Within an ML model of a learned potential, melt-quenched amorphous Te0.55Si0.23S0.16Ge0.06 is found to have a ρ_mass of 4.01 g/cm³. amorphous Sb11Si2Te79S8 was studied in an ML model of a learned potential, where its ρ_mass equals 5.65 g/cm³. Within an ML model of a learned potential, melt-quenched amorphous Al0.49Sn0.34Mg0.17O1.58 is found to have a ρ_mass of 3.76 g/cm³. Within an ML model of a learned potential, melt-quenched amorphous Al0.58Si0.33Ti0.09O1.71 is found to have a ρ_mass of 2.67 g/cm³. Within an ML model of a learned potential, amorphous Si92Sr4Sc4 oxide is found to have a ρ_mass of 2.31 g/cm³. Within an ML model of a learned potential, melt-quenched amorphous Si0.54Sr0.25Ga0.21O1.65 is found to have a ρ_mass of 3.20 g/cm³. Within an ML model of a learned potential, melt-quenched amorphous scandium silicon oxynitride (Si/(Sc+Si) = 0.49, N/(N+O) = 0.11) is found to have a ρ_mass of 3.10 g/cm³. amorphous Si53Mg28Sr19 oxide was studied in an ML model of a learned potential, where its ρ_mass equals 2.97 g/cm³. Within an ML model of a learned potential, amorphous Si94Sc6 oxynitride with 40% N is found to have a ρ_mass of 2.68 g/cm³. Within an ML model of a learned potential, melt-quenched amorphous Si0.93Sc0.07O1.96 is found to have a ρ_mass of 2.24 g/cm³. Within an ML model of a learned potential, amorphous La52Si42Ti6 oxynitride with 12% N is found to have a ρ_mass of 4.83 g/cm³. melt-quenched amorphous silicon tantalum oxynitride (Ta/(Si+Ta) = 0.31, N/(N+O) = 0.39) was studied in an ML model of a learned potential, where its ρ_mass equals 4.41 g/cm³.